{"formula": "Nb2AuSn", "sg": "I4/mmm", "xc": "ML-r2SCAN meta-GGA", "minimum principal-axis bare plasma energy ħω_p,min [eV]": 4.0}
{"formula": "CaY6Se8", "sg": "Fm-3m", "xc": "ML-r2SCAN+rVV10", "minimum principal-axis bare plasma energy ħω_p,min [eV]": 4.0}
{"formula": "ScAuIn4", "sg": "Cmcm", "xc": "ML-r2SCAN meta-GGA", "minimum principal-axis bare plasma energy ħω_p,min [eV]": 3.4}
{"formula": "V4La3Se", "sg": "Cmmm", "xc": "ML-r2SCAN+rVV10", "minimum principal-axis bare plasma energy ħω_p,min [eV]": 1.6}
{"formula": "CaLaZn2", "sg": "I4/mmm", "xc": "ML-r2SCAN meta-GGA", "minimum principal-axis bare plasma energy ħω_p,min [eV]": 3.2}
{"formula": "La3NiAu3", "sg": "Imm2", "xc": "ML-r2SCAN meta-GGA", "minimum principal-axis bare plasma energy ħω_p,min [eV]": 3.0}
{"formula": "Mg4ZrAs12Pt7", "sg": "P6/mmm", "xc": "ML-r2SCAN meta-GGA", "minimum principal-axis bare plasma energy ħω_p,min [eV]": 2.0}
{"formula": "LaNiMn2", "sg": "Cmcm", "xc": "ML-r2SCAN meta-GGA", "minimum principal-axis bare plasma energy ħω_p,min [eV]": 2.0}
{"formula": "BaTi5N4", "sg": "C2/m", "xc": "ML-r2SCAN meta-GGA", "minimum principal-axis bare plasma energy ħω_p,min [eV]": 1.8}
{"formula": "Y4Au3In", "sg": "P4/mmm", "xc": "ML-r2SCAN meta-GGA", "minimum principal-axis bare plasma energy ħω_p,min [eV]": 4.0}
{"formula": "ZrPdIrAg", "sg": "Pmmm", "xc": "ML-r2SCAN meta-GGA", "minimum principal-axis bare plasma energy ħω_p,min [eV]": 2.7}
{"formula": "BaRu2As2", "sg": "I4/mmm", "xc": "ML-r2SCAN meta-GGA", "minimum principal-axis bare plasma energy ħω_p,min [eV]": 2.5}
{"formula": "Zr6IrPt", "sg": "I4/mmm", "xc": "ML-r2SCAN meta-GGA", "minimum principal-axis bare plasma energy ħω_p,min [eV]": 3.5}
{"formula": "ScCuAs2", "sg": "I4/mmm", "xc": "ML-r2SCAN meta-GGA", "minimum principal-axis bare plasma energy ħω_p,min [eV]": 1.5}
{"formula": "Rh2Ag5Zn4", "sg": "C2/m", "xc": "ML-r2SCAN meta-GGA", "minimum principal-axis bare plasma energy ħω_p,min [eV]": 4.4}
{"formula": "Ca3Ga8", "sg": "Immm", "xc": "ML-r2SCAN meta-GGA", "minimum principal-axis bare plasma energy ħω_p,min [eV]": 2.3}
{"formula": "Sr2Co2Te10PdAu4", "sg": "P-6m2", "xc": "ML-r2SCAN+rVV10", "minimum principal-axis bare plasma energy ħω_p,min [eV]": 1.3}
{"formula": "La2GaO2Cl", "sg": "I41/amd", "xc": "ML-r2SCAN meta-GGA", "minimum principal-axis bare plasma energy ħω_p,min [eV]": 0.1}
{"formula": "Y2Pt4GeSn3", "sg": "P-4m2", "xc": "ML-r2SCAN meta-GGA", "minimum principal-axis bare plasma energy ħω_p,min [eV]": 4.0}
{"formula": "Ca3NiP2PtAu4", "sg": "C2/m", "xc": "ML-r2SCAN meta-GGA", "minimum principal-axis bare plasma energy ħω_p,min [eV]": 1.9}
{"formula": "Hf4CuGe", "sg": "I422", "xc": "ML-r2SCAN meta-GGA", "minimum principal-axis bare plasma energy ħω_p,min [eV]": 2.8}
{"formula": "BaNi3", "sg": "R-3m", "xc": "ML-r2SCAN meta-GGA", "minimum principal-axis bare plasma energy ħω_p,min [eV]": 1.5}
{"formula": "Cr4InGaO2", "sg": "P-6m2", "xc": "ML-r2SCAN meta-GGA", "minimum principal-axis bare plasma energy ħω_p,min [eV]": 1.1}
{"formula": "YHf9Al2PdRu6Pt2", "sg": "P-3m1", "xc": "ML-r2SCAN meta-GGA", "minimum principal-axis bare plasma energy ħω_p,min [eV]": 2.3}